# Predictions of a model fitted to DFT for known or invented materials (not simulated directly)

Within ML-r2SCAN meta-GGA, monoclinic Ag₂BiCaF₁₂Ir in P2/m is found to have a formation energy of -2.19 eV per atom.

Within ML-r2SCAN meta-GGA, hexagonal Al₁₂C₁₂In₂Mg₉S₆ in P6₃/mmc is found to have a formation energy of -0.55 eV per atom.